Estimates for ideal, clean interfaces

{"compound": "film of tetragonal Pb2ZrTiO6(110) [perovskite (100)] on cubic Rb2Se(110)", "method": "ML-predicted r2SCAN+rVV10", "ideal work of separation [J m⁻²]": 0.8}
{"compound": "film of cubic Ca(111) on tetragonal Zr2Si(101)", "method": "ML-predicted r2SCAN+rVV10", "ideal work of separation [J m⁻²]": 1.8}
{"compound": "Fd-3m YPt2(111) on Fm-3m CeO2(110)", "method": "ML-predicted r2SCAN+rVV10", "remark": "this method failed a lab check: work of separation", "ideal work of separation [J m⁻²]": 2.5}
{"compound": "film of delafossite PtCoO2(0001) on hexagonal Sr3GaN3(0001)", "method": "ML-predicted r2SCAN+rVV10", "remark": "this method failed a lab check: work of separation", "ideal work of separation [J m⁻²]": 3.1}
{"compound": "film of rhombohedral CrBr3(0001) on tetragonal InPS4(100)", "method": "ML-predicted r2SCAN+rVV10", "ideal work of separation [J m⁻²]": 0.2}
{"compound": "film of orthorhombic LaFeO3(100) on zinc-blende AlSb(110)", "method": "ML-predicted r2SCAN+rVV10", "ideal work of separation [J m⁻²]": 1.2}
{"compound": "Pm-3m FeNi3(111) on P63/mmc Ti2GaN(0001)", "method": "ML-predicted r2SCAN+rVV10", "ideal work of separation [J m⁻²]": 5.4}
{"compound": "film of tetragonal MgSiAs2(110) on PbFCl-type LaSF(101)", "method": "ML-predicted r2SCAN+rVV10", "ideal work of separation [J m⁻²]": 1}
{"compound": "film of hexagonal BN(0001) on trigonal CaCd2Sb2(10-11)", "method": "ML-predicted r2SCAN+rVV10", "ideal work of separation [J m⁻²]": 0.3}
{"compound": "film of hexagonal Zr(0001) on B2 TiRe(100)", "method": "ML-predicted r2SCAN+rVV10", "ideal work of separation [J m⁻²]": 5.7}
{"compound": "film of bcc W(110) on rhombohedral KPrO2(10-14)", "method": "ML-predicted r2SCAN+rVV10", "remark": "this method failed a lab check: work of separation", "ideal work of separation [J m⁻²]": 0.9}
{"compound": "film of orthorhombic Ni2Ge(001) on trigonal Er2O2Se(01-11)", "method": "ML-predicted r2SCAN+rVV10", "remark": "this method failed a lab check: work of separation", "ideal work of separation [J m⁻²]": 1.5}
{"compound": "film of fcc Ag(111) on hexagonal SrAg5(10-10)", "method": "ML-predicted r2SCAN+rVV10", "ideal work of separation [J m⁻²]": 1.8}
{"compound": "film of hexagonal Ti(10-11) on tetragonal TaAs(103)", "method": "ML-predicted r2SCAN+rVV10", "ideal work of separation [J m⁻²]": 4}
{"compound": "film of hexagonal Ti2AlC(0001) on rhombohedral Bi2Te3(0001)", "method": "ML-predicted r2SCAN+rVV10", "remark": "this method failed a lab check: work of separation", "ideal work of separation [J m⁻²]": 2.6}
{"compound": "Pn-3m SiC2N4(100) on F-43m BeS(100)", "method": "ML-predicted r2SCAN+rVV10", "ideal work of separation [J m⁻²]": 1.9}
{"compound": "P63/mmc Ti2GaC(0001) on I-42d ZnCN2(110)", "method": "ML-predicted r2SCAN+rVV10", "remark": "this method failed a lab check: work of separation", "ideal work of separation [J m⁻²]": 2.5}
{"compound": "Pnma Cr3C2(001) on Im-3m Li(110)", "method": "ML-predicted r2SCAN+rVV10", "ideal work of separation [J m⁻²]": 2.1}
{"compound": "film of hexagonal Ta2GaC(0001) on trigonal La2O3(0001)", "method": "ML-predicted r2SCAN+rVV10", "remark": "this method failed a lab check: work of separation", "ideal work of separation [J m⁻²]": 1.8}
{"compound": "Fm-3m ScS(100) on Pnma YScO3(100)", "method": "ML-predicted r2SCAN+rVV10", "remark": "this method failed a lab check: work of separation", "ideal work of separation [J m⁻²]": 1}
{"compound": "Pnma TiB(001) on Fm-3m Cs2GeF6(110)", "method": "ML-predicted r2SCAN+rVV10", "remark": "this method failed a lab check: work of separation", "ideal work of separation [J m⁻²]": 0.9}
{"compound": "film of fcc Ag(110) on tetragonal AlInP2(001) [zincblende (100)]", "method": "ML-predicted r2SCAN+rVV10", "remark": "this method failed a lab check: work of separation", "ideal work of separation [J m⁻²]": 1.4}
{"compound": "film of cubic ScAl3(100) on PbFCl-type LaSF(001)", "method": "ML-predicted r2SCAN+rVV10", "remark": "this method failed a lab check: work of separation", "ideal work of separation [J m⁻²]": 1.4}
{"compound": "film of cubic GaAs(100) on tetragonal MgSiAs2(001)", "method": "ML-predicted r2SCAN+rVV10", "ideal work of separation [J m⁻²]": 1.9}